Predictions of a model fitted to DFT for real and hypothetical materials (not simulated directly)

ML-PBEsol gives hexagonal AgCuSr [P6̄m2, no. 187] a bulk modulus K of 50 GPa.
ML-r²SCAN+rVV10 gives trigonal Y₃TeS₅ [P3m1, no. 156] a bulk modulus K of 41 GPa.
ML-r2SCAN gives orthorhombic Al₄CuCa₂ [Cmcm, no. 63] a bulk modulus K of 58 GPa.
ML-r²SCAN+rVV10 gives trigonal AuPtSc₄Se₂ [P3m1, no. 156] a bulk modulus K of 96 GPa.
ML-r²SCAN+rVV10 gives cubic TiCu₃AgSe₄ [P4̄3m, no. 215] a bulk modulus K of 56 GPa.
ML-r2SCAN predicts that cubic Cr₂MgSe₂S₂ [F4̄3m, no. 216] has a bulk modulus K of 77 GPa.
ML-r²SCAN+rVV10 predicts that Ti2IrS6 [P1] has a bulk modulus K of 44 GPa.
ML-r2SCAN gives monoclinic Fe₃InAl₃Ta₆ [C2, no. 5] a bulk modulus K of 177 GPa.
ML-r2SCAN predicts that tetragonal GaPd₉Zr₂ [P4/mmm, no. 123] has a bulk modulus K of 181 GPa.
ML-r2SCAN gives orthorhombic PbZnCs₂ [Cmcm, no. 63] a bulk modulus K of 11 GPa.
ML-r2SCAN predicts that KMg5In4Ni2Pt4 [I4/mmm] has a bulk modulus K of 46 GPa.
ML-r2SCAN predicts that orthorhombic Ga₃Mn₅Si₂ [Cmcm, no. 63] has a bulk modulus K of 95 GPa.
ML-r²SCAN+rVV10 predicts that cubic RhMgTe [F4̄3m, no. 216] has a bulk modulus K of 105 GPa.
ML-r²SCAN+rVV10 predicts that monoclinic Ba₆Sr₂Si₈Ni₃Ag [P2₁/c, no. 14] has a bulk modulus K of 43 GPa.
ML-r²SCAN+U gives Co5V2O8 [P-4] a bulk modulus K of 155 GPa.
ML-r2SCAN predicts that monoclinic Pb₂Sn₂In₁₁Mg₆Na₂ [Cm, no. 8] has a bulk modulus K of 39 GPa.